1. YNi (Pnma), (100) slab: ML-DFT (r2SCAN) E_surf 1.37 J/m2